Estimated by a model fitted to DFT

crystal, space group, case, functional, remark, result
Ir, Fm-3m, "F migration by the interstitial mechanism, fcc", ML-DFT-r2SCAN, -, migration barrier 1.18 eV
AlN, -, gallium-gallium pair (Ga_Al–Ga_N), ML-DFT-HSE06, shallow levels aren't counted, donor ionization energy (0/+) 3.25 eV
rhombohedral AlLaO3, #167, yttrium-hydrogen pair (Y_Al–H_i), ML-DFT-HSE06, -, "binding energy Eb ((Y_Al–H_i)⁺ from Y_Al⁰ + H_i⁺, positive if bound) 0.18 eV"
tetragonal SnO, -, sodium-titanium pair (Na_Sn–Ti_Sn), ML-estimated DFT-HSE06, -, "binding energy Eb ((Na_Sn–Ti_Sn)⁻ from Na_Sn⁻ + Ti_Sn⁰, positive if bound) 0.02 eV"
monoclinic Ga2O3, -, scandium-gallium pair (Sc_Ga–Ga_i), ML-estimated DFT-HSE06, shallow levels aren't counted, E(+/3+) - E_VBM 3.64 eV
ceria (CeO2), #225, lanthanum-lithium pair (La_Ce–Li_i), surrogate DFT-HSE06, shallow levels aren't counted, E(0/+) - E_VBM 0.56 eV
GaP, -, indium-iron pair (In_Ga–Fe_i), ML-estimated DFT-HSE06, -, "binding energy Eb (Fermi level at the conduction band minimum, positive if bound) 0.06 eV"
alpha-quartz SiO2, #154, silver-fluorine pair (Ag_Si–F_O), estimated DFT-HSE06, -, "binding energy Eb (Fermi level in the middle of the gap, positive if bound) 4.29 eV"